Neither calculated nor measured, every value below is a machine-learned model's estimate of what the named method would find. Some random noise has been added.

With exchange and correlation described by ML-estimated r2SCAN, the dopant segregation energy (positive if the dopant prefers the semiconductor interior to every interface site) for an extra vanadium atom between lattice sites in the interfacial region of Ni2Ga3/Si(001) (remark: an idealized interface) is about -1.5 eV.
Q: What is the ML-estimated r2SCAN segregation energy (negative when the best interface site is more stable than a site inside the semiconductor) for a single Na interstitial in the interfacial region of amorphous HfO2/Si3Ge(001) (remark: an idealized interface; a learned potential made the glass)? A: about -3.9 eV.
With ML-estimated r2SCAN, the solute segregation energy (energy with the dopant at its preferred interface site less that with it in the semiconductor) for substitutional Sn at the boundary between Si(001) and a film of Sn (remark: an idealized interface) is -0.37 eV.
The solute segregation energy (energy with the dopant at its preferred interface site less that with it in the semiconductor) that ML-estimated r2SCAN assigns to a single Ge atom replacing Si at the plane of contact between Ru (hcp) and Si(111) (remark: an idealized interface) is -0.2 eV.
The ML-estimated r2SCAN number for the segregation energy (final minus initial energy as the dopant leaves the semiconductor interior for the best interface site) of an interstitial vanadium atom sitting between the Pd2Ge film and the Si(111) surface (remark: an idealized interface) is -1.4 eV.
System: an interface between Gd and SiGe(001) containing the Cl_i defect (remark: an idealized interface); functional: ML-estimated r2SCAN; minimum segregation energy (interface minus semiconductor interior, at the most favourable site): -7.5 eV.
For Sb at a site normally held by Si at the plane of contact between TaGe2 and Si(001) (remark: an idealized interface), the minimum segregation energy (interface minus semiconductor interior, at the most favourable site) at the ML-estimated r2SCAN level of theory is -0.80 eV.
ML-estimated r2SCAN | one N atom in an interstitial position at the interface that Ge(111) forms with Nb3Au2 (remark: an idealized interface) | segregation energy (negative when the best interface site is more stable than a site inside the semiconductor) | -4.8 eV
Going by ML-estimated r2SCAN, the bulk-to-interface segregation energy for Be on a host lattice site at the plane of contact between Ti2Ga3 and Si(111) (remark: an idealized interface) should be -2.37 eV.
